{"formula": "ZnMn2Zr", "sg": "P6_3/mmc, No. 194", "xc": "ML-r2SCAN meta-GGA", "ω_p,min [eV]": 1.80}
{"formula": "Zn2CdNaCl7", "sg": "R3, No. 146", "xc": "ML-r2SCAN meta-GGA", "energy separation to the next conduction band [eV]": 1.43}
{"formula": "Sr6Sb2AsI3", "sg": "C2/m, No. 12", "xc": "ML-r2SCAN+rVV10", "estimated lowest direct bandgap including spin-orbit interaction [eV]": 1.51}
{"formula": "ULi2Fr2Se4", "sg": "C2/m, No. 12", "xc": "ML-r2SCAN+rVV10", "separation of the two highest valence bands in the VBM spin channel [eV]": 0.240}
{"formula": "Bi2Ca3K2Te3Se2O8", "sg": "C2/m, No. 12", "xc": "ML-r2SCAN with spin–orbit coupling", "r²SCAN energy gap with spin-orbit interaction [eV]": 1.38}
{"formula": "Pt3Re6AlTb3", "sg": "I4/mcm, No. 140", "xc": "ML-r2SCAN meta-GGA", "remark": "probably metallic, and in good metals electrons carry most of the heat", "glass limit of κ_lat [W/m-K]": 0.709}
{"formula": "YTl2LiCl6", "sg": "P2_1/c, No. 14", "xc": "ML-r2SCAN and r2SCAN+rVV10", "n": 1.89}
{"formula": "LuSc15O24", "sg": "C2", "xc": "ML-r2SCAN shifted to the HSE06 gap", "birefringence Δn at long wavelengths": 0.0039}
{"formula": "PbBrF (001) covered by hexagonal CdS (10-10)", "xc": "ML-r2SCAN+rVV10", "interface dipole potential step ΔV [eV]": 0.18}
{"formula": "Hf2AgZr", "sg": "P4/mmm", "xc": "ML-r2SCAN meta-GGA", "reflectance at 550 nm [%]": 59.9}
{"formula": "Sn2AuLa", "sg": "P2_1/m, No. 11", "xc": "ML-r2SCAN meta-GGA", "C33 [GPa]": 110}
{"formula": "GaSn2Sc6Te3", "sg": "C2/m, No. 12", "xc": "ML-r2SCAN meta-GGA", "imaginary part of the interband dielectric function at 3 eV": 10.6}
{"formula": "Fe8Co10GeAu", "sg": "C2/m, No. 12", "xc": "ML-r2SCAN meta-GGA", "reflectance at 650 nm [%]": 58.3}
{"formula": "GaBa2SiB3", "sg": "R3, No. 146", "xc": "ML-r2SCAN meta-GGA", "shear sound velocity [km/s]": 2.95}
{"formula": "PtPdCl6", "sg": "R-3, No. 148", "xc": "ML-r2SCAN meta-GGA", "band gap pressure coefficient [meV/GPa]": -24}
{"formula": "HgBaSe2", "sg": "Pmc2_1, No. 26", "xc": "ML-r2SCAN+rVV10 and r2SCAN", "peak electromechanical coupling k² of the shear thickness mode [%]": 3.6}
{"formula": "AuMgAg", "sg": "C2/m, No. 12", "xc": "ML-r2SCAN meta-GGA", "imaginary part of the interband dielectric function at 5 eV": 3.49}
{"formula": "Zr3Al3CoSi5Ru5", "sg": "P-62m, No. 189", "xc": "ML-r2SCAN meta-GGA", "total DOS at the Fermi energy [per eV per atom]": 0.357}
{"formula": "SnFr2As2Se6", "sg": "P-3m1, No. 164", "xc": "ML-r2SCAN+rVV10", "hole DOS mass m_dh [m₀]": 3.41}
{"formula": "S3H3RbO3", "sg": "P2_1/c, No. 14", "xc": "ML-r2SCAN+rVV10 and r2SCAN", "mean polar LO phonon energy [meV]": 29.8}
{"formula": "Mg3Gd2La4O15", "sg": "P4_2nm, No. 102", "xc": "ML-DD-r2SCANH with spin-orbit coupling", "offset of the lowest direct gap above the band gap computed with DD-r²SCANH [eV]": 0.046}
{"formula": "NaAlSnP2", "sg": "R3m", "case": "C on P's site", "xc": "ML-HSE06 hybrid DFT", "remark": "further charges may be stable", "E_c − ε(0/1-) [eV]": 1.44}
{"formula": "ZrSSe2", "sg": "P2_1/c, No. 14", "xc": "ML-r2SCAN+rVV10", "magnetic moment per atom [μB per atom]": 0.000}
{"formula": "VGa2CoHgF10", "sg": "P21/m", "xc": "ML-r2SCAN+U", "hole DOS mass m_dh [m₀]": 14.1}